Rough figures, taken from calculations and perturbed at random.

Q: What is the approximate r²SCAN ΔE_seg per defect for a Σ5(310) grain boundary in Mo with C for its tight atom? A: -2.23 eV.
For the work of separation for cubic TmAu(100) on top of monoclinic As2Te3(201) (remark: this method failed a lab check: work of separation), the approximate r²SCAN+rVV10 value is 2.48 J m-2.
Evaluating the conduction-band edge of the top layer above that of the bottom layer for the Bi2Te2S/SnS2 vdW heterojunction with approximate r²SCAN+rVV10 with HSE06 band edges gives -0.1 eV.
For the ΔE (substituting for Ga in bulk GaAs, relative to the main interface site) for B in place of Al or Ga at the interface of Al0.25Ga0.75As on GaAs(001) (1.56×10¹⁴ per cm²), the approximate r²SCAN value is about 0.03 eV.
System: C substituting for O paired with Zn substituting for Al in α-Al2O3 (remark: C_O–Zn_Al(-2) is lower with its parts further apart; C_O–Zn_Al(-3) has rearranged away from the named sites); functional: approximate HSE; trap level Et − Ev (−2/−3): 5.40 eV.
Here the metastable trap depth Ec − Et (+3/+2) for C substituting for O paired with Ge substituting for Al in sapphire (Al2O3) (remark: C_O–Ge_Al(+3) has rearranged away from the named sites) is given by approximate HSE as about 6.10 eV.
Question: For Sc migration by the vacancy mechanism in BAs (F-43m, zinc-blende, on B's site, paired with a vacancy of B, charge -3), what is the energy barrier for three-dimensional migration in approximate HSE? Answer: about 3.22 eV.
Note on C on O's site next to Ca on Hf's site in monoclinic HfO2 (P21/c) (remark: the host may rearrange around C_O–Ca_Hf(+4)): metastable trap depth Ec − Et (+4/+3) with approximate HSE is about 2.53 eV.
The table lists the approximate r²SCAN (VASP, on a learned potential's structure, mesh ang: 24) ΔE_seg per defect for a Σ5 (310) grain boundary in iridium with sulfur replacing the host atom at the spacious site as -2.13 eV.
At the approximate r²SCAN level, the binding energy of the complex for V_N[+1] + V_Si[−1] → (V_N–V_Si)[0] (energy released on pairing) for a nitrogen–silicon divacancy in sinoite (Si2N2O) (remark: v_N–v_Si can rearrange into a lower defect; v_N can rearrange into a lower defect; v_Si can rearrange into a lower defect) is about 4.80 eV.
Q: What is the approximate r²SCAN trap level Et − Ev (0/−1) for Ti substituting for Mg paired with an O monovacancy in Mg1 O1? A: about 5.63 eV.
Checked the approximate r²SCAN+rVV10 work of separation for P-3m1 TiTe2(0001) on Pmmn Cu3Sn(001) and got 0.58 J m-2.
Note on the PtSTe/MoTeS vdW heterojunction: conduction-band edge of the top layer above that of the bottom layer with approximate r²SCAN+rVV10 with HSE06 band edges is about 0.63 eV.
